Estimated by a model fitted to DFT

MoC(101̄0) covered by FeRh(110); estimated r²SCAN+rVV10; ideal work of separation 4.49 J/m^2
Fe(100) covered by ZrB₂(0001); estimated r²SCAN+rVV10; ideal work of separation 5.05 J/m^2
TiTc(111) covered by MgPd(110); estimated r²SCAN+rVV10; ideal work of separation 2.94 J/m^2
Ni₂Si(101) covered by MnAl(201); estimated r²SCAN+rVV10; ideal work of separation 3.68 J/m^2
Au(110) covered by TaSi₂(0001); estimated r²SCAN+rVV10; ideal work of separation 3.02 J/m^2
rhombohedral InSe(0001) covered by LiH(100); estimated r²SCAN+rVV10; ideal work of separation 0.28 J/m^2
LiI(110) covered by Nb₅Te₄(100); estimated r²SCAN+rVV10 (remark: this method failed a lab check: work of separation); ideal work of separation 0.26 J/m^2
NbSe₂(0001) covered by Ta(111); estimated r²SCAN+rVV10; ideal work of separation 2.55 J/m^2